Mg2HgCdS4 (I-42m) by ML-DFT-HSE06 => optical dielectric constant 4.82
LuRhO<sub>3</sub> (R3c) by ML-DFT-HSE06 => optical dielectric constant 6.27